{"formula": "PtNi2F8", "sg": "C2/m", "case": "T/K = 300", "xc": "ML-r²SCAN", "lattice contribution to thermal conductivity in the isotopically pure limit [W/(m·K)]": 4.8}